Surrogate-model predictions

SiNb gate electrode on SiO₂
functional: ML-r2SCAN
remark: a learned potential made the glass; this method failed a lab check
effective work function of the metal on the dielectric: 4.3 eV

OsSi gate electrode on Al₂O₃
functional: ML-r2SCAN
remark: a learned potential made the glass; this method failed a lab check
effective work function of the metal on the dielectric: 4.2 eV

largely disordered Hf₃Ir gate electrode on HfSiO₄
functional: ML-r2SCAN
remark: a learned potential made the glass; this method failed a lab check
effective work function of the metal on the dielectric: 3.9 eV

largely disordered Al3Ru on amorphous HfO2
functional: ML-r2SCAN
remark: a learned potential made the glass; this method failed a lab check
effective work function of the metal on the dielectric: 3.5 eV